ZrTePb2S3O3 in I-4 / ML-r²SCAN shifted to the HSE06 gap / long-wavelength refractive index 2.91
IrBaCsH6 in F-43m / ML-r²SCAN shifted to the HSE06 gap + spin-orbit coupling / long-wavelength refractive index 1.89
C38H8F20Ir2N2O8 in P-1 / ML-r²SCAN+rVV10 shifted to the HSE06 gap / long-wavelength refractive index 1.90
FeOLiCl in C2/m / ML-r²SCAN+U+rVV10 shifted to the HSE06 gap / long-wavelength refractive index 1.84
calcium metasilicate (CaSiO3) in C2/c / ML-r²SCAN shifted to the HSE06 gap / long-wavelength refractive index 1.62
Mg2Li2RbF7 in I4/mmm / ML-r²SCAN shifted to the HSE06 gap / long-wavelength refractive index 1.410
Ir2SrF12 in P-1 / ML-r²SCAN+rVV10 shifted to the HSE06 gap / long-wavelength refractive index 1.81
AlPoBiTeSe4 in P21 / ML-r²SCAN shifted to the HSE06 gap + spin-orbit coupling / long-wavelength refractive index 3.68
Ga3In5Sr2Se12 in P213 / ML-r²SCAN+rVV10 shifted to the HSE06 gap / long-wavelength refractive index 2.68
Ti6In7YO24 in P1 / ML-r²SCAN shifted to the HSE06 gap / long-wavelength refractive index 2.17
Sc2SO6 in P321 / ML-r²SCAN shifted to the HSE06 gap / long-wavelength refractive index 1.87
Y4B4O11F2 in C2/c / ML-r²SCAN shifted to the HSE06 gap / long-wavelength refractive index 1.78
PbMnSrO4 in Imma / ML-r²SCAN+U shifted to the HSE06 gap / long-wavelength refractive index 2.14
Ir5Fe3Ac2F30 in P312 / ML-r²SCAN+U+rVV10 shifted to the HSE06 gap / long-wavelength refractive index 1.80
KCuMoO4(OH) in Pnma / ML-r²SCAN shifted to the HSE06 gap / long-wavelength refractive index 1.84
InSiS3 in P-43m / ML-r²SCAN+rVV10 shifted to the HSE06 gap / long-wavelength refractive index 2.55